- CdIn2SSe3 (Cc, no. 9): ML-r2SCAN+rVV10 and PBEsol+U ionic permittivity 3.64